Estimates, from a fitted model

# ML-estimated room-temperature thermal conductivity [W/(m K)]; ML-estimated volume per atom [Å³]; ML-estimated melting point [K]
TbKSe$_{2}$ (R$\bar{3}$m): 2.7, 29.0, 1716
Ba0.91Sr0.09F2: 3.7, 19.39, 1513
SiS$_{2}$O$_{8}$: 4.3, 11.63, 674
SbMnS$_{3}$: 1.5, 21.7, 977
Ba4PtS6: 1.1, 27.4, 1620
Mg$_{0.98}$Lu$_{0.001}$W$_{1.019}$O$_{4}$: 4.4, 10.96, 1721
Ba2Sb6TeO14: 1.2, 17.01, 1213
ZnWO3 (Pnma): 4.5, 10.84, 1600
Pb$_{4}$Ba$_{3}$K$_{2}$O$_{12}$: 1.8, 16.49, 1395
Co$_{5}$As$_{3}$O$_{12}$F: 2.9, 11.61, 1506
Eu0.7Ge0.3Se: 1.2, 27.8, 1539
ZrCoP: 10, 13.98, 2137
NdYb$_{3}$O$_{6}$ (C2/c): 3.4, 14.18, 2605
ordered Mg$_{2}$Sn$_{0.75}$Si$_{0.25}$: 3.8, 24.6, 1129
PdCa$_{2}$P$_{2}$O$_{8}$: 3.6, 13.28, 1440
Y$_{2}$Se$_{3}$: 2.6, 27.8, 1883
Rb$_{2}$Fe$_{0.2}$Y$_{1.8}$O$_{4}$: 2.3, 17.26, 1786
Al$_{0.04}$Ga$_{0.96}$As: 18, 22.7, 1403
HgKS$_{2}$: 0.9, 27.2, 848
InLiSi: 8, 20.2, 974
SrH$_{2}$O$_{2}$: 8, 11.96, 1016
AsCeS2Te: 0.74, 25.6, 1224
Ca$_{1.004}$Sr$_{0.0491}$Mg$_{0.9329}$Fe$_{0.011}$Mn$_{0.003}$Si$_{2}$O$_{6}$ (R$\bar{3}$): 4.9, 11.09, 1648
Ce$_{2}$Ca$_{2}$Te$_{5}$O$_{16}$: 1.5, 15.16, 1346